Br substituting for O in schafarzikite-type zinc antimonite (at the chemical potential limit most favorable to the defect) was studied in ML-r2SCAN with HSE06 band edges (remark: further charges may be stable), where its ΔHf (EF = E_VBM + Eg/2) equals 1.00 eV. Te substituting for P in AsP5 (Cm) (at the chemical potential limit most favorable to the defect) was studied in ML-r2SCAN+rVV10 with HSE06 band edges (remark: further charges may be stable), where its ΔHf (EF = E_VBM + Eg/2) equals 1.09 eV. P substituting for C in PtCOI2 (C2/c) was studied in an ML model of the study of a defect (r2SCAN+rVV10, against HSE06's band edges, with one trapped carrier's self-interaction removed) (remark: further charges may be stable), where its defect formation energy at mid-gap under the most favorable growth conditions equals 2.40 eV. A S vacancy in Cu6Cd3Si3Te2Se4S6 (P-1) (at the chemical potential limit most favorable to the defect) was studied in ML-r2SCAN with HSE06 band edges (remark: further charges may be stable), where its ΔHf (EF = E_VBM + Eg/2) equals 1.59 eV.